The following values are all machine-learning estimates of the named functional's results, rather than calculations or measurements. Some random noise has been added.

[ML-estimated HSE06] The binding energy (energy released when two neutral defects form a neutral pair) for the nearest-neighbour configuration of Li substituting for Si and a single Sc atom replacing Si in SiGe (F-43m) is about 2.2 eV.
ML-estimated HSE06 | the Hf_i defect next to Cu at a site normally held by Si in SiGe | binding energy (drop in energy from two distant neutral defects to one neutral pair) | 2.7 eV
The neutral-pair binding energy (positive when the pair is more stable than its separate neutral parts) for the C_i defect as a nearest neighbour of substitutional Sn in Si (Fd-3m), according to ML-estimated HSE06, is 0.5 eV.
The ML-estimated HSE06 neutral-pair binding energy (positive when the pair is more stable than its separate neutral parts) for SiGe, ordered as zinc blende (the real alloy is random) containing Sr at a site normally held by Ge and Sn at a site normally held by Si as nearest neighbours is about 0.6 eV.
This section concerns the Cr interstitial with the Sc-on-Si substitution as its nearest neighbour in SiGe, whose pair binding energy (neutral charge states, negative if unbound) in ML-estimated HSE06 is about 1.68 eV.
Density functional theory with ML-estimated HSE06 puts the pairing energy (isolated neutral defects minus neutral pair, positive if bound) for the N_i defect with Re on the Ge sublattice as its nearest neighbour in germanium at 2.2 eV.
This section concerns H occupying one Ge site with interstitial Li as its nearest neighbour in Ge, whose binding energy (separated minus paired, all defects neutral) in ML-estimated HSE06 is 1.5 eV.
Q: What is the ML-estimated HSE06 pair binding strength (energy by which the neutral pair lies below its separate neutral constituents) for the Bi-on-Ge substitution and one Pt atom in an interstitial position in adjacent positions in the Ge (Fd-3m) lattice? A: about 0.2 eV.
For reference, the ML-estimated HSE06 total complex binding energy (summed formation energies of the neutral constituents minus that of the neutral cluster) for a vacancy whose nearest neighbours include two Sb and one As in Ge is about 4.5 eV.
The interstitial detachment energy (cost of moving the added interstitial far from the cluster, all species neutral) obtained with ML-estimated HSE06 for Si (Fd-3m) containing interstitial Cl attached to the AlV complex is about 3.9 eV.
Here the complex binding energy (sum of the two neutral formation energies minus that of the neutral pair) for a pair of adjacent defects in Ge (Fd-3m) comprising a single Zn interstitial and a substitutional Li atom is given by ML-estimated HSE06 as 2.6 eV.
In the ML-estimated HSE06 description of the nearest-neighbour pair of Cd on the Si sublattice and the Na_i defect in SiGe, the pair dissociation energy (energy needed to split the neutral pair into isolated neutral defects) is 1.60 eV.
Method: ML-estimated HSE06; property: interstitial trapping energy; structure: one Ag atom in an interstitial position held at the Se2V complex in silicon (remark: all defects neutral); value: 3.4 eV.
The ML-estimated HSE06 neutral-pair binding energy (positive when the pair is more stable than its separate neutral parts) for a pair of adjacent defects in germanium comprising an empty Ge lattice site and one S atom in an interstitial position is 2.3 eV.
Applied to the H_i defect bound to a single Sb4V defect in Ge (Fd-3m) (remark: all defects neutral), ML-estimated HSE06 gives the stepwise interstitial binding energy as about 1.06 eV.
ML-estimated HSE06 predicts the attachment energy (one extra neutral interstitial joining a neutral cluster, positive if bound) for a single H interstitial bound to a single Zn3V defect in germanium to be 2.11 eV.
We report the ML-estimated HSE06 stepwise interstitial binding energy for silicon containing an interstitial vanadium atom attached to a monovacancy with four Mg substituted in its first shell (remark: all defects neutral) as about 2.4 eV.
The binding energy (drop in energy from two distant neutral defects to one neutral pair) for a single Al interstitial and substitutional In side by side in silicon, according to ML-estimated HSE06, is 1.87 eV.
